Machine-learning estimates, not calculations

[ML-predicted r²SCAN] 3C-SiC [F-43m], vacancy-mediated N diffusion on the C sublattice, q=0: migration barrier = 3.82 eV
[ML-predicted r²SCAN] zinc oxide ZnO, vacancy-mediated Ti diffusion on the Zn sublattice, q=0: migration barrier = 1.5 eV